Sc3Zr3Si2P4O24Cl in P-1
functional: ML-r²SCAN+rVV10
cohesive energy (E_coh): 6.53 eV/atom

Ti3RhB in Cmcm
functional: ML-DFT-r2SCAN
imaginary part of the interband dielectric function at 1 eV: 44.5

RuOF2 in Immm
functional: ML-r²SCAN+rVV10 shifted to the HSE06 gap
birefringence in the long-wavelength limit: 2.01

TlAsS2O8 in R-3
functional: ML-r²SCAN shifted to the HSE06 gap+SOC
optical absorption coefficient for vertical transitions at a wavelength of 589 nm: 0.0 per μm